Calculated results with some random noise added

{"compound": "Si-I", "system": "first-neighbour pair formed by a single S atom replacing Si and Pt occupying one Si site", "method": "approximate HSE06", "transition level for +2/+1 relative to the VBM [eV]": -0.1}
{"compound": "α-Al2O3", "system": "N in place of one O atom", "method": "approximate HSE06", "+3/+2 level, VBM-referenced [eV]": 0.45}
{"compound": "C", "space_group": "Fd-3m", "system": "complex of the Ge_C substitutional defect and an interstitial C atom at nearest-neighbour separation", "method": "approximate HSE06", "neutral-state association energy [eV]": 1.07}
{"compound": "GaN", "space_group": "P63mc", "system": "Y migration by the vacancy mechanism, wurtzite, on Ga's site, paired with a vacancy of Ga, charge -3", "method": "approximate r2SCAN", "migration barrier (within the (0 0 1) plane) [eV]": 2.97}
{"compound": "tetragonal GeO2", "system": "Al_Ge-Si_Ge complex", "method": "approximate HSE06", "complex binding energy for total charge -1 [eV]": -0.16}
{"compound": "wurtzite ZnO", "space_group": "P63mc", "system": "complex of Si on the Zn sublattice and one N atom in place of a host O atom at nearest-neighbour separation", "method": "approximate HSE06", "binding energy of the complex formed via N_O(-1) + Si_Zn(+2) → N_O–Si_Zn(+1) [eV]": 1.69}
{"compound": "α-quartz SiO2", "system": "P on Si's site next to a vacancy of Si", "method": "approximate HSE06", "remark": "P_Si–v_Si(-1) has rearranged away from the named sites; the host may rearrange around P_Si–v_Si(-1); the host may rearrange around v_Si(-2)", "association energy for P_Si(+1) + v_Si(-2) → P_Si–v_Si(-1) [eV]": 3.52}
{"compound": "SnO", "space_group": "P4/nmm", "system": "In interstitial in the +1 charge state, tetragonal", "method": "approximate HSE06", "long-range migration barrier (within the (0 0 1) plane) [eV]": 0.44}